La(111) coating on Ta-terminated TaN(0001) (tungsten carbide type) by ML-r2SCAN+rVV10 (remark: this method failed a lab check) → W_sep 3.23 J/m^2
Au(001) on ZrC(110) (rock salt structure) by ML-r2SCAN+rVV10 (remark: this method failed a lab check) → W_sep 3.02 J/m^2
Pb(111) on Ti2N(110) (anti-rutile structure) by ML-r2SCAN+rVV10 (remark: this method failed a lab check) → W_sep 2.24 J/m^2
Ag(111) coating on CuAl2-structured Ta2B(101) by ML-r2SCAN+rVV10 (remark: this method failed a lab check) → W_sep 2.86 J/m^2
Pd(111) coating on fluorite-structured CdF2(111) by ML-r2SCAN+rVV10 (remark: this method failed a lab check) → W_sep 0.83 J/m^2
Sb(0001) coating on Co2Si-structured Ni2Si(101) by ML-r2SCAN+rVV10 (remark: this method failed a lab check) → W_sep 1.44 J/m^2
Sb(0001) coating on rock salt-structured KCl(110) by ML-r2SCAN+rVV10 (remark: this method failed a lab check) → W_sep 0.19 J/m^2
Al(001) coating on tugarinovite-structured MoO2(−101) by ML-r2SCAN+rVV10 (remark: this method failed a lab check) → W_sep 2.05 J/m^2
CuPd(110) on CaMoO4(001) (scheelite structure) by ML-r2SCAN+rVV10 (remark: this method failed a lab check) → W_sep 0.74 J/m^2
Cu(001) coating on ilmenite-structured ZnTiO3(10−14) by ML-r2SCAN+rVV10 (remark: this method failed a lab check) → W_sep 1.17 J/m^2
Ni(111) coating on Al-terminated 211 MAX-structured Ta2AlC(0001) by ML-r2SCAN+rVV10 (remark: this method failed a lab check) → W_sep 4.52 J/m^2
Ir(111) coating on wurtzite-structured ZnO(10−10) by ML-r2SCAN+rVV10 (remark: this method failed a lab check) → W_sep 1.73 J/m^2